Machine-learning estimates, not calculations

{"formula": "cubic Sc2O3", "sg": "Ia-3", "case": "Ta on Sc's site next to interstitial F", "xc": "surrogate HSE06 hybrid DFT", "Eb for Ta_Sc•• + Fᵢ× -> (Ta_Sc-Fᵢ)•• (positive means attraction) [eV]": -0.03}
{"formula": "monoclinic Ga₂O₃", "case": "Liᵢ-I_O complex", "xc": "ML-estimated HSE06 hybrid DFT", "Eb for I_O••• + Liᵢ• -> (I_O-Liᵢ)•••• (positive means attraction) [eV]": -0.65}
{"formula": "2H-WS₂", "sg": "P6₃/mmc", "case": "La_W-As_S complex", "xc": "surrogate HSE06 hybrid DFT", "remark": "shallow levels aren't counted", "(0/−) CTL above the VBM [eV]": 0.86}
{"formula": "InGaZnO₄", "sg": "P2/m", "case": "Oᵢ-Zn_Ga complex, an ordered alloy", "xc": "estimated HSE06 hybrid DFT", "remark": "shallow levels aren't counted", "(0/−) CTL above the VBM [eV]": 1.4}
{"formula": "bixbyite In₂O₃", "case": "V_O-Zn_In complex", "xc": "ML-predicted HSE06 hybrid DFT", "Eb for Zn_In′ + V_O•• -> (Zn_In-V_O)• (positive means attraction) [eV]": 1.44}
{"formula": "monoclinic HfO₂", "case": "P_Hf-Ca_Hf complex", "xc": "ML-predicted HSE06 hybrid DFT", "Eb for Ca_Hf′′ + P_Hf′ -> (Ca_Hf-P_Hf)′′′ (positive means attraction) [eV]": 0.1}
{"formula": "Si", "case": "Coᵢ-V_Si complex", "xc": "surrogate HSE06 hybrid DFT", "remark": "shallow levels aren't counted", "(−/2−) CTL above the VBM [eV]": 1.11}
{"formula": "CdTe", "case": "Br_Te-Br_Te complex", "xc": "ML-HSE06 hybrid DFT", "Eb for Br_Te• + Br_Te• -> (Br_Te-Br_Te)•• (positive means attraction) [eV]": -0.14}
{"formula": "Si₃N₄", "sg": "P6₃/m", "case": "Fe diffusing interstitially, β-phase, 3+ charge state", "xc": "ML-estimated r2SCAN meta-GGA", "migration barrier [eV]": 0.54}
{"formula": "ceria (CeO₂)", "sg": "Fm3̄m", "case": "V_O-N_O complex", "xc": "ML-predicted HSE06 hybrid DFT", "Eb for N_O•••• + V_O•• -> (N_O-V_O)•••••• (positive means attraction) [eV]": -0.46}
{"formula": "HfZrO₄", "sg": "Pc", "case": "Te_O-La_Hf complex, an ordered alloy", "xc": "estimated HSE06 hybrid DFT", "remark": "shallow levels aren't counted", "(5+/3+) CTL above the VBM [eV]": 1.04}
{"formula": "SiC", "sg": "P6₃mc", "case": "V_Si-mediated Fe_Si diffusion, 4H, 2+ charge state", "xc": "estimated r2SCAN meta-GGA", "migration barrier [eV]": 5.4}
{"formula": "hexagonal La₂O₃", "sg": "P3̄m1", "case": "Nb_La-Al_La complex", "xc": "ML-HSE06 hybrid DFT", "Eb for Al_La• + Nb_La•• -> (Al_La-Nb_La)••• (positive means attraction) [eV]": 0.14}
{"formula": "hafnon (HfSiO₄)", "case": "Fᵢ-W_Hf complex", "xc": "surrogate HSE06 hybrid DFT", "remark": "shallow levels aren't counted", "(2+/+) CTL above the VBM [eV]": 0.32}
{"formula": "zinc-blende ZnS", "sg": "F-43m", "case": "W on Zn's site next to interstitial Mn", "xc": "ML-HSE06 hybrid DFT", "Eb for neutral pair from neutral constituents (positive means attraction) [eV]": 1.17}
{"formula": "monoclinic ZrO2", "sg": "P21/c", "case": "interstitial Fe next to interstitial N", "xc": "ML-estimated HSE06 hybrid DFT", "Eb for Feᵢ• + Nᵢ′ -> (Feᵢ-Nᵢ)× (positive means attraction) [eV]": 0.85}
{"formula": "NiSi₂", "sg": "Fm3̄m", "case": "V_Si-mediated Li_Si diffusion, fluorite-type", "xc": "ML-r2SCAN meta-GGA", "migration barrier [eV]": 1.74}
{"formula": "ZnTe", "case": "Co diffusing interstitially, neutral charge state", "xc": "ML-r2SCAN meta-GGA", "migration barrier [eV]": 0.29}
{"formula": "AlN", "sg": "P63mc", "case": "Cr migration by the interstitial mechanism, wurtzite, charge +1", "xc": "surrogate r2SCAN meta-GGA", "migration barrier [eV]": 2.14}
{"formula": "alpha-Al2O3", "sg": "R-3c", "case": "Fe on Al's site next to Zn on Al's site", "xc": "ML-predicted HSE06 hybrid DFT", "remark": "shallow levels aren't counted", "(2+/+) CTL below the CBM [eV]": 7.91}
{"formula": "zinc-blende SiGe", "case": "Y_Ge-B_Si complex, an ordered alloy", "xc": "estimated HSE06 hybrid DFT", "Eb for B_Si′ + Y_Ge• -> (B_Si-Y_Ge)× (positive means attraction) [eV]": 0.86}
{"formula": "GaP", "case": "Re_Ga-Cd_Ga complex", "xc": "estimated HSE06 hybrid DFT", "remark": "shallow levels aren't counted", "(0/−) CTL above the VBM [eV]": 1.3}
{"formula": "MgO", "case": "Niᵢ-Al_Mg complex", "xc": "ML-HSE06 hybrid DFT", "Eb for Al_Mg• + Niᵢ× -> (Al_Mg-Niᵢ)• (positive means attraction) [eV]": 0.26}
{"formula": "BN", "sg": "F-43m", "case": "Be on B's site next to Y on B's site", "xc": "estimated HSE06 hybrid DFT", "Eb for neutral pair from neutral constituents (positive means attraction) [eV]": 1.37}